{"formula": "Si5Sb85S10 glass (at.%)", "xc": "ML-r2SCAN", "remark": "a learned potential made the glass", "static relative permittivity": 36.2}
{"formula": "Sr24Ir14Ge17Se45 glass (at.%)", "xc": "ML-r2SCAN", "remark": "a learned potential made the glass", "static relative permittivity": 14.4}
{"formula": "(HfO2)0.369(WO3)0.357(Nb2O5)0.172(Al2O3)0.102 glass", "xc": "ML-r2SCAN", "remark": "a learned potential made the glass", "static relative permittivity": 12.9}
{"formula": "(SiO2)0.964(Sc2O3)0.036 glass", "xc": "ML-r2SCAN", "remark": "a learned potential made the glass", "static relative permittivity": 4.18}